Machine-learning estimates, not calculations

At the ML-estimated hybrid DFT (HSE06) level, a pair made of a Mn interstitial defect and a substitutional vanadium dopant in diamond cubic Si [Fd-3m] shows a pairing energy (n-type limit, E_F = E_c, positive means attraction) of 1.17 eV.
According to estimated hybrid DFT (HSE06), a vacancy of C next to interstitial Cl in C [Fd-3m] (remark: shallow levels aren't counted) has a trap depth E_c − E_t (+1/0) of 4.38 eV.
At the ML-predicted hybrid DFT (HSE06) level, Hf on In's site next to a vacancy of In in CuAu-I ordered InGaAs2 [P-4m2] (an ordered alloy) (remark: shallow levels aren't counted) shows a trap level E_t − E_v (−1/−2) of 0.56 eV.
At the ML-predicted DFT (r2SCAN) level, Lu migration by the vacancy mechanism in TiO2 [I41/amd] (anatase, on Ti's site, paired with a vacancy of Ti, charge -5) shows a migration barrier of 2.4 eV.